Estimates, from a fitted model

For each compound: ML-estimated fundamental band gap [electronvolts]; ML-estimated highest phonon frequency [cm⁻¹]
cubic Cr₂Cd₀.₉₉Ni₀.₀₁O₄ (space group Fd3̄m, no. 227), 2.61 666
Ga₀.₁Pb₀.₉Se₀.₉Ir₀.₁, 0.58 182
In₀.₄Ga₀.₆As₀.₃P₀.₇, 1.77 364
ZrGeGa₂Se₇, 1.81 323
Lu1.64B0.36O3, 5.83 1094
Nd₃In₉TiO₂₀, 3.70 716
ErAl3S6, 3.05 489
TmMgTeO, 1.59 459
CuIn₃Te₄.₁₁O₀.₈₉, 0.80 426
PbTe0.9945O0.0055, 0.30 33.9
Cd₀.₉₂₆Ga₀.₀₆₆Te₀.₈₀₆₄O₀.₂₀₁₆, 1.19 371
H₀.₇₁Zn₀.₁Ge₁.₉Ga₀.₂₉N₃, 3.52 1515
RbZn₄La₅Se₁₂, 2.19 252
Cu₀.₈₂Cd₀.₁₈O, 1.44 600
RbYbZnS3 (space group Cmcm), 2.55 350
Fe₀.₅Zn₀.₅SiN₂, 2.74 945
BaLi5Ag2P3, 1.50 424
Cd₀.₅Zn₀.₅Te₀.₁₂Se₀.₈₈, 1.94 223
FO4Sc3, 5.94 682
PrBMoSe₆, 1.41 687
HoRb₂P₂S₇, 2.97 587
In0.92Al0.08As, 0.59 310
Mg₃Sb₁.₄P₀.₆, 0.79 301
PClF₁₂, 7.36 1205
Ga0.83In0.17Se, 1.92 308
Lu₀.₈₇Ho₀.₁₃VO₄, 3.73 903
CeOBr, 3.09 407
K₃HoSb₂, 0.89 174
MnRuO2Cl0.96F0.04, 1.48 638
PrAgTe2, 1.14 145
Na₀.₈₅Li₀.₁₅GaGe₃Se₈, 2.37 354
HgInSbSe, 0.20 196